Crystal  Symmetry  System  Functional  Frequency at 90% cumulative lattice thermal conductivity [cm^-1]
Hg3Se2Br2  I213  T = 300 K  ML-r2SCAN+rVV10  47.7
Cr3TlS6  R3  T = 300 K  ML-r2SCAN  167
Ca2Mo3O8  P63mc  T = 300 K  ML-r2SCAN+U  158
Ca2Ag2SbP  P-6m2  T = 300 K  ML-r2SCAN+rVV10  144
InScMoO6  P42nm  at 300 K  ML-r2SCAN  200
Al2ZrS5  Pnma  at 300 K  ML-r2SCAN  135
GaMgRhO4  Imma  at 300 K  ML-r2SCAN  202
Na2TeO4  Pbcn  T = 300 K  ML-r2SCAN  337
pyrochlore Gd2Mn2O7  -  T = 300 K  ML-r2SCAN+U  246
Rb3Na2SiAs3  Cmce  T = 300 K  ML-r2SCAN+rVV10  84
Ba10Lu3BiICl3O18  P63/mmc  T = 300 K  ML-r2SCAN  237
Y2GaAsO7  Imma  at 300 K  ML-r2SCAN  241
Na6Ti3Ni3Te4O24  P-31c  T = 300 K  ML-r2SCAN  166
CaO2  P-3m1  at 300 K  ML-r2SCAN+U+rVV10  251
NdIn3(BO3)4  R32  T = 300 K  ML-r2SCAN  197
CsYMnTe3  Cmcm  T = 300 K  ML-r2SCAN+rVV10  91
BaAgPoF  P4/nmm  T = 300 K  ML-r2SCAN+rVV10  147
Ga2Te3  Cc  T = 300 K  ML-r2SCAN  65.2
Al2Te2O  C2/m  at 300 K  ML-r2SCAN+rVV10  141
Si2SeO3  Cm  T = 300 K  ML-r2SCAN+rVV10  364
BaZr(SbO4)2  C2/m  T = 300 K  ML-r2SCAN  300
Cs3Na2SiAs3  Cmce  T = 300 K  ML-r2SCAN+rVV10  81
ZnMnTeO6  P1  T = 300 K  ML-r2SCAN+U  181
SrBeGe2N4  P21  T = 300 K  ML-r2SCAN  223